A fitted model's guesses for real and hypothetical materials (not first-principles results)

When an AlAs/InGaAs (In content 37.5%) heterostructure on MgS0.6875Se0.3125(110) is calculated with ML-HSE06 + spin-orbit coupling, the predicted band gap E_g of In0.375Ga0.625As is 0.76 eV. When an In0.5Al0.125Ga0.375As/In0.375Al0.625As0.8125Sb0.1875 heterostructure on InAs(001) is calculated with ML-HSE06 + spin-orbit coupling, the predicted band gap E_g of In0.375Al0.625As0.8125Sb0.1875 is 1.07 eV. We ran ML-HSE06 + spin-orbit coupling on an InGaAs (In content 81.25%)/In0.1875Al0.25Ga0.5625P heterostructure on GaAs(001) and found that its predicted band gap E_g of In0.1875Al0.25Ga0.5625P is 1.92 eV. We ran ML-HSE06 + spin-orbit coupling on an InAsP (P content 43.75%)/In0.3125Al0.6875As0.125Sb0.875 heterostructure on InP(110) and found that its predicted band gap E_g of In0.3125Al0.6875As0.125Sb0.875 is 0.83 eV.